Estimated by a model fitted to DFT

estimated r²SCAN+rVV10 run on orthorhombic Cd2GeAs4(100) covered by trigonal ZrS2(0001) finished: ideal work of separation = 0.4 J m⁻²
estimated r²SCAN+rVV10 run on I41/amd Sn(110) on Pnma SrCaGe(001) (remark: this method failed a lab check: work of separation) finished: ideal work of separation = 1.48 J m⁻²
estimated r²SCAN+rVV10 run on rhombohedral CaCN2(11-20) covered by tetragonal OsAl2(001) finished: ideal work of separation = 1.2 J m⁻²
estimated r²SCAN+rVV10 run on P4/mbm Nb3Si2(110) on Pnma Sr2Ge(100) (remark: this method failed a lab check: work of separation) finished: ideal work of separation = 1.79 J m⁻²
estimated r²SCAN+rVV10 run on Pb(111)/MnP-structured NiSi(210) interface (remark: this method has passed no lab check, and failed one on pairs that react) finished: ideal work of separation = 1.58 J m⁻²
estimated r²SCAN+rVV10 run on Fm-3m VN(100) on P212121 BeO2H2(011) (remark: this method failed a lab check: work of separation) finished: ideal work of separation = 0.5 J m⁻²
estimated r²SCAN+rVV10 run on monoclinic Pt6Si5(001) covered by cubic HfW2(111) finished: ideal work of separation = 5.21 J m⁻²
estimated r²SCAN+rVV10 run on orthorhombic SrH2(011) covered by hexagonal YB2(10-11) (remark: this method failed a lab check: work of separation) finished: ideal work of separation = 1.28 J m⁻²